The following values are all machine-learning estimates of the named functional's results, rather than calculations or measurements. Some random noise has been added.

Evaluating the pair binding energy for WSe2 (P63/mmc) with N at a site normally held by Se sitting right next to one Mo atom in an interstitial position (remark: all defects neutral) with estimated HSE06 gives 3.1 eV.
In the case of vanadium at an interstitial site adjacent to Sb substituting for Si in silicon (remark: all defects neutral), the pair binding energy from estimated HSE06 is 0.6 eV.
We report the estimated r2SCAN relaxed separation work for Ag(111) bonded to Ca-ended orthorhombic perovskite-type CaTiO3(010) with a sheet density of 1.4e15 O atoms per cm² in between (remark: not checked against measurements) as 1.23 J/m2.
Q: What is the estimated HSE06 pair binding energy (energy of the isolated neutral defects minus that of the neutral pair) for the Pd_i defect in the first coordination shell of the F_Si substitutional defect in Si (Fd-3m)? A: 2.8 eV.
What does estimated HSE06 give for the total association energy (energy released when the vacancy and all dopants come together, all species neutral) of a single In3PV defect in silicon? 6.6 eV.
The overall binding energy that estimated HSE06 assigns to the Se3BiV complex in silicon (remark: all defects neutral) is 9.92 eV.
The short answer is that the estimated HSE06 total cluster binding energy for the As3SnV complex in Ge (Fd-3m) (remark: all defects neutral) is 4.73 eV.
Based on estimated r2SCAN, the bulk-to-interface transfer energy (dopant energy at the best interface site minus that in the semiconductor) for one Cu atom in an interstitial position sitting between the HfIr3 (relaxed from COD 1522740) film and the SiGe(110) surface (remark: an idealized interface) is estimated at -1.5 eV.
The estimated r2SCAN value of the relaxed work of separation for an interface holding S at 4.6 atoms per nm² between In(101) and baddeleyite-type HfO2(-111) (remark: not checked against measurements) is 0.75 J/m2.
For the work of separation (relaxed, with the impurity staying on whichever surface gives the lower energy) for the In(101)/VSi-ended V3Si(001) (A15 structure) boundary decorated with O at an areal density of 12.8 nm^-2 (remark: not checked against measurements), the estimated r2SCAN value is 0.6 J/m².
